# ML estimates for materials that may not exist (not calculations)

| Crystal | Symmetry | Case | Functional | Remark | Ionization energy [eV] |
|---|---|---|---|---|---|
| PbSbF$_5$ | Pbcm, #57 | (010)-oriented surface, from the bulk band edges | ML-r2SCAN meta-GGA | - | 7.29 |
| Ba2MnAs2O8(OH) | P21/m | (10-3) surface, from the bulk band edges | ML-r²SCAN+U | - | 6.06 |
| Tb3Gd3Nb2Se7O7 | P-1 | (10-1) surface, from the bulk band edges | ML-HSE06 hybrid DFT | 4f levels left out | 5.84 |
| SCo(OH)$_6$ | P6$_3$/mmc, #194 | (10$\bar{1}$0)-oriented surface, from the bulk band edges | ML-HSE06 hybrid DFT | - | 6.43 |
| MnSb$_3$As$_5$S$_6$ | Cmc2$_1$, #36 | (201)-oriented surface, from the bulk band edges | ML-HSE06 hybrid DFT | - | 5.59 |
| C$_8$H$_{24}$Cl$_4$N$_2$Eu | Cmc2$_1$, #36 | (010)-oriented surface, from the bulk band edges | ML-r²SCAN+rVV10 | - | 4.42 |
| KLa$_5$S$_8$ | I$\bar{4}$, #82 | (100)-oriented surface, from the bulk band edges | ML-HSE06 hybrid DFT | - | 5.09 |
| CdBe$_3$Se$_4$ | P$\bar{4}$3m, #215 | (100)-oriented surface, from the bulk band edges | ML-HSE06 hybrid DFT | - | 6.01 |
| Mg2Nb2O7 | P-1 | (100) surface, from the bulk band edges | ML-r2SCAN meta-GGA | - | 7.77 |
| BiV5O10 | C2/m | (100) surface, from the bulk band edges | ML-HSE06 hybrid DFT | - | 4.97 |
| ScIrZn$_4$ | F$\bar{4}$3m, #216 | (111)-oriented surface, from the bulk band edges | ML-r2SCAN meta-GGA | - | 3.99 |
| FrNaLi$_6$Si$_2$O$_8$ | C2/m, #12 | (001)-oriented surface, from the bulk band edges | ML-HSE06 hybrid DFT | - | 4.88 |